Machine-learning estimates for materials that may not exist (not calculations):

compound  symmetry  functional  estimated band gap [eV]
CsRbLiAs (cesium rubidium lithium arsenide)  Pmn21  ML-HSE06  1.09
Na2La4Sc2Si2As2O17  P-1  ML-DD-RSH-CAM  6.21
In2Ga3Pb5F25  Pbam  ML-DD-RSH-CAM with spin-orbit coupling  7.77
LiTlRuCl6 (lithium thallium ruthenium chloride)  P312  ML-HSE06  1.48